Estimated by a model fitted to DFT

- Rh(100) on SrSe(100): ML-r²SCAN+rVV10 (remark: this method failed a lab check: work of separation) work of separation per unit area 1.65 J m⁻²
- TaB(010) on Ca2PI(0001): ML-r²SCAN+rVV10 (remark: this method failed a lab check: work of separation) work of separation per unit area 0.69 J m⁻²